Within ML-r²SCAN with HSE06's shift, melt-quenched amorphous 79Sc2O3-21Ta2O5 (mol%) (remark: a learned potential made the glass; this method failed a lab check) is found to have an estimated optical gap E_opt from Tauc extrapolation of 5.09 eV. The (210) surface of tantalum niobium boride TaNb3B4 (space group Pm) was studied in ML-r2SCAN meta-GGA, where its surface energy γ equals 3.22 J m⁻².